Calculated results with some random noise added

In2O3 in Ia-3, Ru migration by the interstitial mechanism, bixbyite, charge +4, unpaired electrons: 2 | approximate HSE06 (remark: The lowest form's or the saddle's largest moves, in the smaller cell and then in HSE06, add up to over 0.8 Å, so HSE06's value is less sure) | E_m (3D) 1.63 eV
α-quartz GeO₂ in P3₁21, #152, nickel diffusing interstitially, q=+2, unpaired electrons: 2 | approximate r2SCAN | migration energy barrier along the [0 0 1] direction 0.08 eV
rutile SnO₂ in P4₂/mnm, #136, vacancy-assisted diffusion of substitutional magnesium on tin sites, q=-6 | approximate r2SCAN (remark: r2SCAN's barrier changed by -0.51 eV from the smaller supercell to the larger, so it may not be converged in the cell's size; The guest and the vacancy have formal charges of one sign, so they may repel, and be kept together only by the definition; In r2SCAN a form with the empty site further from the guest, or the host further rearranged, lies up to 1.0 eV below the lowest compact form; In r2SCAN, at the lowest form, a mostly filled level lies 0.35 eV above the host's conduction edge, so with that method's gap the defect may not hold this charge there) | E_m (3D) 2.16 eV
ZrO2 in P21/c, Pt migration by the interstitial mechanism, monoclinic, charge +2 | approximate HSE06 | migration energy barrier along the [1 0 1] direction 3.92 eV
zircon-type HfSiO₄ in I4₁/amd, #141, hydrogen diffusing interstitially, q=-1 | approximate r2SCAN | E_m (3D) 0.46 eV
β-Si₃N₄ in P6₃/m, #176, silver diffusing interstitially, q=0, unpaired electrons: 1 | approximate r2SCAN | migration energy barrier along the [0 0 1] direction 0.12 eV
Y3Al5O12 in Ia-3d, N migration by the vacancy mechanism, garnet, on O's site, paired with a vacancy of O, charge -1 | approximate HSE06 (remark: At the highest saddle the closed shell isn't the lowest electronic state) | migration energy barrier along the [1 1̄ 1̄] direction 3.2 eV
bulk 2H-MoS₂ in P6₃/mmc, #194, platinum diffusing interstitially, q=0 | approximate r2SCAN (remark: r2SCAN's barrier changed by -0.10 eV from the smaller supercell to the larger, so it may not be converged in the cell's size) | migration barrier in the (0 0 1) plane 0.95 eV